Rough figures, taken from calculations and perturbed at random.

Checked the approximate PBE0 E_b for (Ca_Al-Zr_Al)× from Ca_Al′ + Zr_Al• (> 0 is attractive) for a nearest-neighbor Zr_Al–Ca_Al pair in aluminum nitride and got about 0.4 eV.
Method: approximate HSE06 hybrid DFT; property: E_b for E_F at the CBM (> 0 is attractive); structure: a nearest-neighbor Va_Zn–Li_Zn pair in monoclinic IGZO (P2/m, modeled as an ordered alloy); value: -0.80 eV.
Going by approximate r2SCAN meta-GGA, the E_b for (F_O-Va_Hf)′′′ from F_O• + Va_Hf′′′′ (> 0 is attractive) for a nearest-neighbor Va_Hf–F_O pair in baddeleyite-type hafnium dioxide (remark: v_Hf(-4) may not be converged) should be about 2.24 eV.
For a nearest-neighbor Nb_Mo–C_S pair in molybdenite (molybdenum(IV) sulfide) (P63/mmc), the E_b for E_F at the VBM (> 0 is attractive) at the approximate HSE06 hybrid DFT level of theory is 0.1 eV.
For the E_b for (P_Si-P_Si)× from P_Si′ + P_Si• (> 0 is attractive) for a nearest-neighbor P_Si–P_Si pair in zircon-type ZrSiO4, the approximate r2SCAN meta-GGA value is 0.5 eV.
Approximate r2SCAN meta-GGA puts the E_b for (O_As-Va_Ga)′′ from O_As• + Va_Ga′′′ (> 0 is attractive) for O on As's site next to a vacancy of Ga in zinc-blende GaAs (F-43m) (remark: v_Ga can rearrange into a lower defect) at about 1.7 eV.
The approximate r2SCAN meta-GGA number for the E_b for (Al_Sc-Zr_Sc)′ from Al_Sc× + Zr_Sc′ (> 0 is attractive) of a nearest-neighbor Zr_Sc–Al_Sc pair in bixbyite scandium(III) oxide is 0.2 eV.
For a nearest-neighbor La_Hf–Al_Hf pair in monoclinic ordered Hf0.5Zr0.5O2 (Pc, modeled as an ordered alloy) (remark: the host may rearrange around Al_Hf–La_Hf(+2); the host may rearrange around Al_Hf(+1); the host may rearrange around La_Hf(+1)), we find the approximate HSE06 hybrid DFT E_b for (Al_Hf-La_Hf)•• from Al_Hf• + La_Hf• (> 0 is attractive) to be 1.35 eV.
The approximate PBE0 prediction for the E_b for (Hf_Al-H_i)× from Hf_Al• + H_i′ (> 0 is attractive) of Hf on Al's site next to interstitial H in θ-Al2O3 (C2/m) is about 1.05 eV.
Density functional theory with approximate HSE06 hybrid DFT puts the E_b for (C_O-N_O)• from C_O•• + N_O′ (> 0 is attractive) for a nearest-neighbor N_O–C_O pair in monoclinic hafnium dioxide (remark: a level of C_O–N_O may be missing) at about 2.5 eV.
Note on a nearest-neighbor Va_O–Al_Ga pair in monoclinic IGZO (P2/m, modeled as an ordered alloy): E_b for E_F at midgap (> 0 is attractive) with approximate HSE06 hybrid DFT is -0.05 eV.
Density functional theory with approximate HSE06 hybrid DFT puts the E_b for (O_C-P_Si)••• from O_C•• + P_Si• (> 0 is attractive) for a nearest-neighbor P_Si–O_C pair in 4H-silicon carbide at -2.0 eV.
For Ge on Y's site next to interstitial O in cubic Y2O3 (Ia-3), the approximate HSE06 hybrid DFT E_b for (Ge_Y-O_i)•• from Ge_Y• + O_i• (> 0 is attractive) is about 0.19 eV.
